Approximate values from a learned model for possibly hypothetical materials.

formula	space group	theory	electron work function [eV]
monoclinic Tl₃Al₄(112̄) slab	C2/c	ML-RPBE	3.7